Machine-learning estimates, not calculations

Crystal & Space group & Case & Functional & Remark & Result \\
\hline
rutile SnO2 & P42/mnm & vacant tin site next to a cobalt interstitial & ML-predicted HSE06 & - & binding energy (positive if they attract) (between neutral defects) 5.2 eV \\
rutile TiO2 & P42/mnm & C_O-Ni_i pair & ML-HSE06 & shallow levels aren't counted & ε(+4/+2) − E_V 2.49 eV \\